Surrogate-model predictions

Compound & Functional & Work of separation [J/m²] \\
\hline
Bi$_2$TeO$_6$ (110) (Cmce)/RbF (100) (Fm$\bar{3}$m) & surrogate r²SCAN+rVV10 & 0.51 \\